Estimates only: a machine-learned model predicted what each named method would give, and no value below is a calculation or measurement. Some random noise has been added.

The estimated r2SCAN+rVV10 number for the work of separation (relaxed separated slabs minus the joined interface, per unit area, with the impurity on its preferred side) of a layer of Re(0001) on a substrate of molybdenum disilicide-type MoSi2(001) with a sheet density of 9.1e14 Mg atoms per cm² sandwiched between them (remark: this method has passed no lab check, and failed one on pairs that react) is 3.0 J/m2.
Within estimated HSE06, the pair dissociation energy (energy needed to split the neutral pair into isolated neutral defects) for the Sc_i defect and one Hf atom in place of a host Sn atom in adjacent positions in the rutile SnO2 lattice comes to 0.9 eV.
The complex binding energy (sum of the two neutral formation energies minus that of the neutral pair) for the Al-on-Zn substitution and one As atom in place of a host Se atom on neighbouring sites in ZnSe (F-43m), according to estimated HSE06, is about 3.12 eV.
For the B_i defect at the Si(110) face beneath a layer of V3Ge (remark: an idealized interface), estimated r2SCAN gives the segregation energy (dopant energy at the best interface site minus that inside the semiconductor) as about -3.2 eV.
The short answer is that the estimated r2SCAN best-site segregation energy (interface minus semiconductor interior) for an extra C atom between lattice sites at the plane of contact between Ni4B3 (relaxed from COD 1510942) and Si(001) (remark: an idealized interface) is -2.6 eV.
Estimated neutral-pair binding energy for Hf at a site normally held by Si paired with a single Cr atom replacing Si at nearest-neighbour distance in SiC (P63mc) (estimated HSE06): 0.7 eV.
With the estimated HSE06 functional, the binding energy (neutral pair relative to its separate neutral parts, positive if bound) for a defect pair in monolayer WS2 with a single Co adatom next to P substituting for S works out to about 2.5 eV.
In this work, the solute segregation energy (energy with the dopant at its preferred interface site less that with it in the semiconductor) for the N-on-Ge substitution at the interface between amorphous Ho0.7Si0.3O1.41N0.16 and Ge(001) (remark: an idealized interface; a learned potential made the glass) at the estimated r2SCAN level is -1.3 eV.
Property: relaxed work of separation (cost per unit area of detaching the film, with the impurity on the more favourable face); system: an interface holding 3.6 atoms/nm² of F between Nb(110) and YF3(010) (β-YF3 structure) (remark: not checked against measurements); estimated r2SCAN value: about 0.7 J/m2.
For the Ag_i defect at the boundary between Si(001) and a film of Hf5Ge3 (remark: an idealized interface), the estimated r2SCAN bulk-to-interface segregation energy is -2.5 eV.
In the estimated HSE06 description of the 1NN complex of the Sb_Ge substitutional defect with one Co atom in an interstitial position in SiGe, the pair binding strength (energy by which the neutral pair lies below its separate neutral constituents) is 0.52 eV.
The estimated HSE06 functional places the pair binding energy (neutral charge states, negative if unbound) for an extra Co atom between lattice sites in the first coordination shell of interstitial Nb in Ge (Fd-3m) at 1.35 eV.
In the case of a complex of the Al interstitial and one Au atom in an interstitial position at nearest-neighbour separation in 4H-SiC, the neutral binding energy (referenced to the two isolated neutral defects, positive if pairing is favoured) from estimated HSE06 is about 2.34 eV.
